1. Sc<sub>6</sub>AuV<sub>5</sub> in Cmmm: ML-r2SCAN elastic modulus c<sub>44</sub> 53.5 GPa
2. NiAuF<sub>6</sub> in R-3: ML-r2SCAN elastic modulus c<sub>44</sub> 43.7 GPa
3. SnBi<sub>2</sub>(PO<sub>4</sub>)<sub>3</sub> in P-1: ML-r²SCAN+U elastic modulus c<sub>44</sub> 38.4 GPa
4. Tm<sub>4</sub>TcW<sub>3</sub>N<sub>8</sub> in Pnma: ML-r2SCAN elastic modulus c<sub>44</sub> 154.4 GPa
5. Ti3Pd2Ir3 in Immm: ML-r2SCAN elastic modulus c<sub>44</sub> 98.4 GPa
6. Li<sub>2</sub>TeI<sub>6</sub> in P1: ML-r²SCAN+rVV10 elastic modulus c<sub>44</sub> 8.1 GPa
7. HfTi<sub>2</sub>Ge in Cmcm: ML-r2SCAN elastic modulus c<sub>44</sub> 85.7 GPa
8. AgGdTe<sub>2</sub> in I-42d: ML-r²SCAN+rVV10 and r²SCAN elastic modulus c<sub>44</sub> 12.2 GPa
9. CrZrTaO6 in P1: ML-r²SCAN+U elastic modulus c<sub>44</sub> 105.3 GPa
10. C2H3AgN6O2 in P21/c: ML-r²SCAN+rVV10 elastic modulus c<sub>44</sub> 11.6 GPa
11. SrNiS<sub>3</sub> in Pm-3m: ML-r²SCAN+U elastic modulus c<sub>44</sub> 24.3 GPa
12. Ga<sub>2</sub>FeBi<sub>3</sub>Se<sub>7</sub> in I2<sub>1</sub>3: ML-r²SCAN+rVV10 elastic modulus c<sub>44</sub> 12.2 GPa
13. CrMgN2 in P63/mmc: ML-r2SCAN elastic modulus c<sub>44</sub> 174.0 GPa
14. RbIn<sub>2</sub>P<sub>3</sub>N<sub>10</sub> in Pbcn: ML-r2SCAN elastic modulus c<sub>44</sub> 54.5 GPa
15. V<sub>2</sub>Nb<sub>3</sub>Al in Cmmm: ML-r2SCAN elastic modulus c<sub>44</sub> 58.0 GPa
16. MgTa<sub>2</sub>O<sub>6</sub> in P2<sub>1</sub>/c: ML-r2SCAN elastic modulus c<sub>44</sub> 88.9 GPa
17. AuPt<sub>6</sub>In<sub>5</sub> in Cmmm: ML-r2SCAN elastic modulus c<sub>44</sub> 51.5 GPa
18. Rb<sub>2</sub>SeBr<sub>6</sub> in Fm-3m: ML-r²SCAN+rVV10 elastic modulus c<sub>44</sub> 12.4 GPa
19. C<sub>7</sub>H<sub>12</sub>Cl<sub>6</sub>N<sub>6</sub>O<sub>6</sub> in C2: ML-r²SCAN+rVV10 elastic modulus c<sub>44</sub> 9.2 GPa
20. FeRh2Bi in P1: ML-r2SCAN elastic modulus c<sub>44</sub> 40.1 GPa
21. Sr<sub>3</sub>MnOs<sub>2</sub>O<sub>9</sub> in P-3m1: ML-r²SCAN+U elastic modulus c<sub>44</sub> 75.6 GPa
22. Al2Ga3Ag10Te5Rh20 in I222: ML-r2SCAN elastic modulus c<sub>44</sub> 54.7 GPa
23. RhZr<sub>2</sub>N<sub>2</sub> in I4/mmm: ML-r2SCAN elastic modulus c<sub>44</sub> 108.4 GPa
24. YAg<sub>2</sub>Al<sub>3</sub> in P6/mmm: ML-r2SCAN elastic modulus c<sub>44</sub> 61.7 GPa